Approximate values from a learned model for possibly hypothetical materials (not simulated directly).

[ML-r2SCAN+U] rhombohedral CrNiMoO₆ in R3̄m: resistivity times mean free path along best axis = 95 ×10⁻¹⁶ Ω m²
[ML-DFT (r2SCAN)] tetragonal HfPt₆In in P4/mmm: longitudinal sound speed = 4.27 km/s
[ML-DFT (r2SCAN)] cubic Ba₄Pd₃Si₂₀ in Pm3̄n: elastic constant (C12) = 55 GPa
[ML-DFT (r2SCAN)] triclinic Rb₂NdP₅O₁₅ in P1: longitudinal sound speed = 4.42 km/s
[ML-r2SCAN with spin–orbit coupling] monoclinic C₁₀H₁₀P₄O₂Mn₂ in C2/c: r2SCAN gap with the coupling = 2.25 eV
[ML-DFT (r2SCAN)] Co2ZrGa in Cmcm: log moment slope with log volume = 1.89
[ML-r2SCAN shifted to the HSE06 gap] Cs3SiF7 in P4/mbm: refractive index at 589 nm = 1.49
[ML-r2SCAN+rVV10] monoclinic C₁₀H₂N₄O₈Sr₃ in C2/c: hole density of states mass = 11.7 m_e
[ML-DFT (r2SCAN)] tetragonal Nb₄Ru₅Zn in P4/mmm: unscreened plasma energy of free electrons = 3.86 eV
[ML-r2SCAN+rVV10] interface between Co(0001) and CaTiO₃(001) (remark: this method failed a lab check): work of adhesion (at most twice the metal's surface energy) = 1.32 J/m²
[ML-DFT (r2SCAN)] Ce2NiRh3 in R-3m: reflectance (550 nm) = 59.0 %
[ML-DFT (r2SCAN)] tetragonal Pd₅Li₄P₄ in I4/m: unscreened plasma energy of free electrons = 3.92 eV
[ML-r2SCAN with HSE06 band edges] orthorhombic SrMgGe in Pnma, Ni_Mg center, at the allowed chemical potentials that minimize its formation energy (remark: further charges may be stable): formation energy with Fermi level at valence band top (charge +2) = 2.22 eV
[ML-r2SCAN+rVV10] interface between Bi(0001) and LaPO₄(001) (remark: this method failed a lab check): contact angle = 92 degrees
[ML-DFT (r2SCAN)] hexagonal CsHfIO₆ in P6₃22: elastic constant (C11) = 157 GPa
[ML-DFT (r2SCAN)] hexagonal Sc₂ZnN in P6₃/mmc, V_Zn⁰ center, Zn-rich conditions: change of net moment = -0.01 μB
[ML-r2SCAN+U shifted to the HSE06 gap] monoclinic LiCaMn₂(HPO₄)₂(PO₄) in C2/c: onset of direct absorption at 1 per μm = 6.36 eV
[ML-DFT (r2SCAN)] Al5Au4 in I4/mmm: interband ε2 (0.5 eV) = 76
[ML-hybrid DFT (HSE06)] orthorhombic CsAgZn₂As₂Se₆ in I222: predicted least direct gap = 2.40 eV
[ML-r2SCAN+rVV10 shifted to the HSE06 gap] orthorhombic Ag₃NbSe₄ in Pmn2₁: onset of direct absorption at 10 per μm = 2.25 eV
[ML-r2SCAN+rVV10 and r2SCAN] orthorhombic Cd₃TeS₂ in Fdd2: largest longitudinal e = 0.29 C/m²
[ML-r2SCAN with spin–orbit coupling] monoclinic Ta₂Ga₂Fe₂Sn₃Pt in Cc: valence spin splitting = 18.75 meV
[ML-r2SCAN+U] monoclinic Ca₂CrF₈ in C2/m: Curie Weiss temperature = 9 K
[ML-DFT (r2SCAN)] Zn7Cu2 in P-31m: absorption of a small sphere in water (400 to 700 nm) = 8.61 μm²/μm³